Estimates for ideal, clean interfaces

{"formula": "LaCu2(10-10)/Sb(0001) interface", "xc": "surrogate r2SCAN+rVV10", "work of interfacial separation [J m⁻²]": 1.66}
{"formula": "TiN(100)/MoB2(01-12) interface", "xc": "surrogate r2SCAN+rVV10", "work of interfacial separation [J m⁻²]": 2.75}
{"formula": "CaS(100)/hexagonal CdS(10-10) interface", "xc": "surrogate r2SCAN+rVV10", "work of interfacial separation [J m⁻²]": 0.55}
{"formula": "Fm-3m Ir(110) on Fm-3m Rb2S(110)", "xc": "surrogate r2SCAN+rVV10", "remark": "this method failed a lab check: work of separation", "work of interfacial separation [J m⁻²]": 1.63}
{"formula": "WC(10-11)/AlB2(10-11) interface", "xc": "surrogate r2SCAN+rVV10", "work of interfacial separation [J m⁻²]": 3.62}
{"formula": "CoGe(100)/PrMg2(110) interface", "xc": "surrogate r2SCAN+rVV10", "work of interfacial separation [J m⁻²]": 3.07}
{"formula": "Po(100)/In(101) interface", "xc": "surrogate r2SCAN+rVV10", "work of interfacial separation [J m⁻²]": 0.74}
{"formula": "TaSe3(001)/β-MoTe2(001) interface", "xc": "surrogate r2SCAN+rVV10", "work of interfacial separation [J m⁻²]": 0.32}
{"formula": "CoGa(110)/Tm(10-10) interface", "xc": "surrogate r2SCAN+rVV10", "work of interfacial separation [J m⁻²]": 3.25}
{"formula": "P63/mmc Mg(10-10) on P6/mmm SrPd5(11-21)", "xc": "surrogate r2SCAN+rVV10", "work of interfacial separation [J m⁻²]": 2.91}
{"formula": "Al(111) on LiGaO2(010) (β-NaFeO2 structure)", "xc": "surrogate r2SCAN+rVV10", "remark": "this method failed a lab check: a work of adhesion's change between two substrates", "work of separation (WoS) [J m⁻²]": 1.53}
{"formula": "Ti5Te4(100)/TaTe2(20-1) interface", "xc": "surrogate r2SCAN+rVV10", "work of interfacial separation [J m⁻²]": 0.38}